Surrogate-model predictions

PdGe(101) on a Tc(0001) substrate by ML-predicted r2SCAN+rVV10 => interfacial work of separation 3.52 J m-2
P6/mmm NbB2(10-11) on I41/amd Mo2N(001) by ML-predicted r2SCAN+rVV10 => interfacial work of separation 3.25 J m-2
LaZn<sub>5</sub>(0001) on a Ti<sub>2</sub>AlN(0001) substrate by ML-predicted r2SCAN+rVV10 => interfacial work of separation 3.9 J m-2
TiN(001)–LaGaO<sub>3</sub>(010) (orthorhombic perovskite structure) interface by ML-predicted r2SCAN+rVV10 (remark: this method failed a lab check: a work of adhesion's change between two substrates) => interfacial work of separation 2.96 J m-2
NbB(111) on a LaRh<sub>2</sub>(110) substrate by ML-predicted r2SCAN+rVV10 => interfacial work of separation 4.53 J m-2
Ru(0001) on a Co<sub>2</sub>MnAl(111) substrate by ML-predicted r2SCAN+rVV10 => interfacial work of separation 4.98 J m-2
Mo<sub>3</sub>Si(100) on an In(101) substrate by ML-predicted r2SCAN+rVV10 => interfacial work of separation 2.64 J m-2
CuBS<sub>2</sub>(103) on a SiO<sub>2</sub>(101) (P4<sub>1</sub>2<sub>1</sub>2) substrate by ML-predicted r2SCAN+rVV10 => interfacial work of separation 2.03 J m-2
LaSF(101) on a cubic GeTe(100) substrate by ML-predicted r2SCAN+rVV10 => interfacial work of separation 0.99 J m-2
Fd-3m Si(111) on R-3m Bi2Te2S(0001) by ML-predicted r2SCAN+rVV10 => interfacial work of separation 0.8 J m-2
SrTl(100) on a BaMoO<sub>4</sub>(101) substrate by ML-predicted r2SCAN+rVV10 (remark: this method failed a lab check: work of separation) => interfacial work of separation 0.88 J m-2
AlB<sub>2</sub>(0001) on an InTe(111) substrate by ML-predicted r2SCAN+rVV10 => interfacial work of separation 1.06 J m-2
Ca<sub>2</sub>Nb<sub>2</sub>O<sub>7</sub>(110) on a SiC(110) (F-43m) substrate by ML-predicted r2SCAN+rVV10 => interfacial work of separation 1.35 J m-2
cubic C(110) on a SnS<sub>2</sub>(0001) substrate by ML-predicted r2SCAN+rVV10 => interfacial work of separation 0.65 J m-2
ZrNi<sub>3</sub>(0001) on an Ir(100) substrate by ML-predicted r2SCAN+rVV10 => interfacial work of separation 5.4 J m-2
Ni<sub>2</sub>B(110) on a PdGa(111) substrate by ML-predicted r2SCAN+rVV10 => interfacial work of separation 3.99 J m-2
KMnF<sub>3</sub>(111) on a CaMg<sub>2</sub>As<sub>2</sub>(0001) substrate by ML-predicted r2SCAN+rVV10 => interfacial work of separation 0.97 J m-2
HfMo<sub>2</sub>(110) on a ZrB<sub>12</sub>(100) substrate by ML-predicted r2SCAN+rVV10 => interfacial work of separation 5.28 J m-2
NbPd<sub>3</sub>(112) on a BaPdS<sub>2</sub>(110) substrate by ML-predicted r2SCAN+rVV10 (remark: this method failed a lab check: work of separation) => interfacial work of separation 1.54 J m-2
IrGe(011) on a Ba<sub>2</sub>PbO<sub>4</sub>(110) substrate by ML-predicted r2SCAN+rVV10 (remark: this method failed a lab check: work of separation) => interfacial work of separation 1.68 J m-2
Fm-3m YSb(100) on Pm-3m TiIr3(100) by ML-predicted r2SCAN+rVV10 => interfacial work of separation 3.07 J m-2
CoAl(110) on a BaSnO<sub>3</sub>(100) substrate by ML-predicted r2SCAN+rVV10 (remark: this method failed a lab check: work of separation) => interfacial work of separation 2.26 J m-2
Be(0001)–S-terminated Ti<sub>2</sub>SC(0001) (211 MAX structure) interface by ML-predicted r2SCAN+rVV10 (remark: this method has passed no lab check, and failed one on pairs that react) => interfacial work of separation 1.5 J m-2
RbPrSe<sub>2</sub>(10-14) on a BaMg<sub>2</sub>Bi<sub>2</sub>(0001) substrate by ML-predicted r2SCAN+rVV10 => interfacial work of separation 0.7 J m-2